Machine-learning estimates, not calculations

When W_i migration in ordered In0.5Ga0.5As (#115) (ordered zinc-blende, q = 0) is calculated with ML-predicted r2SCAN meta-GGA, the migration barrier is 0.79 eV.
When the Na_Zn–Ni_Zn complex in OZn is calculated with ML-HSE06 hybrid DFT, the binding energy (positive if they attract) (between neutral defects) is 0.93 eV.
We ran ML-HSE06 hybrid DFT on the Sc_Zr–Ta_Hf complex in ordered Hf0.5Zr0.5O2 (#7) (an ordered alloy) and found that its binding energy (positive if they attract) (Sc_Zr(0) + Ta_Hf(+1) → Sc_Zr–Ta_Hf(+1)) is 0.09 eV.
We ran ML-predicted r2SCAN meta-GGA on Mn_i migration in OSn (#129) (tetragonal, q = +2) and found that its migration barrier is 0.62 eV.
We ran surrogate r2SCAN meta-GGA on Si migration by the interstitial mechanism in LiTaO3 (R3c) (rhombohedral, charge +4) and found that its migration barrier is 2.1 eV.
When the O_S–H_i complex in sphalerite (SZn) is calculated with estimated HSE06 hybrid DFT (remark: shallow levels aren't counted), the transition level above valence band (+1/-1) is 2.35 eV.
When the W_Zr–Li_i complex in monoclinic O2Zr is calculated with ML-estimated HSE06 hybrid DFT, the binding energy (positive if they attract) (W_Zr(-1) + Li_i(+1) → W_Zr–Li_i(0)) is 0.47 eV.
We ran ML-predicted r2SCAN meta-GGA on diffusion of the Te_O-V_O complex in HfO2 (#29) (polar orthorhombic, q = -2) and found that its migration barrier is 3.84 eV.
We ran ML-HSE06 hybrid DFT on Br on O's site next to Y on Ge's site in rutile GeO2 (P42/mnm) (remark: shallow levels aren't counted) and found that its transition level above valence band (+2/+1) is 0.34 eV.
When the Al_Mo–Cr_i complex in 2H-MoS2 (#194) is calculated with surrogate HSE06 hybrid DFT, the binding energy (positive if they attract) (Al_Mo(-2) + Cr_i(+2) → Al_Mo–Cr_i(0)) is 2.2 eV.
We ran surrogate HSE06 hybrid DFT on the As_Si–O_Si complex in 3C-CSi (remark: shallow levels aren't counted) and found that its transition level below conduction band (+1/0) is 0.05 eV.
When the Be_Ga–Te_O complex in beta-Ga2O3 is calculated with ML-HSE06 hybrid DFT (remark: shallow levels aren't counted), the transition level above valence band (+1/-1) is 2.21 eV.
When the Si_O–Ta_Ce complex in ceria (CeO2) (#225) is calculated with ML-predicted HSE06 hybrid DFT (remark: shallow levels aren't counted), the transition level above valence band (0/-1) is 2.67 eV.
When the C_Sn–Li_Sn complex in rutile O2Sn (#136) is calculated with ML-estimated HSE06 hybrid DFT (remark: shallow levels aren't counted), the transition level above valence band (-1/-2) is 1.61 eV.
We ran estimated HSE06 hybrid DFT on the Al_Zn–Ni_Zn complex in TeZn and found that its binding energy (positive if they attract) (Fermi level at mid-gap) is 0.34 eV.
We ran surrogate HSE06 hybrid DFT on the In_Ga–Ta_Ga complex in GaN (remark: shallow levels aren't counted) and found that its transition level below conduction band (+2/+1) is 0.7 eV.
When the Ni_Al–Cu_i complex in alpha-Al2O3 is calculated with ML-predicted HSE06 hybrid DFT (remark: shallow levels aren't counted), the transition level above valence band (+2/+1) is 1.36 eV.
When the Al_Ga–Be_i complex in AsGa is calculated with ML-estimated HSE06 hybrid DFT, the binding energy (positive if they attract) (Al_Ga(0) + Be_i(+2) → Al_Ga–Be_i(+2)) is 0.02 eV.
When the As_Ti–Zn_Ti complex in rutile O2Ti (#136) is calculated with ML-predicted HSE06 hybrid DFT (remark: shallow levels aren't counted), the transition level above valence band (+2/+1) is 0.18 eV.
We ran ML-estimated HSE06 hybrid DFT on the F_Ca–Ni_i complex in cubic CaF2 and found that its binding energy (positive if they attract) (F_Ca(-5) + Ni_i(0) → F_Ca–Ni_i(-5)) is 2.64 eV.
We ran estimated HSE06 hybrid DFT on Cr_i migration in O2Si (#154) (α-quartz, q = +1) and found that its migration barrier is 0.43 eV.
We ran ML-estimated HSE06 hybrid DFT on the Co_i–Na_i complex in MgO (remark: shallow levels aren't counted) and found that its transition level above valence band (+4/+3) is 0.62 eV.
When interstitial vanadium diffusion in ordered Si0.5Ge0.5 (#216) (ordered zinc-blende, q = +2) is calculated with ML-predicted r2SCAN meta-GGA, the migration barrier is 1.45 eV.
We ran ML-r2SCAN meta-GGA on diffusion of the Na_Ga-V_Ga complex in GaP (q = -5) and found that its migration barrier is 2.13 eV.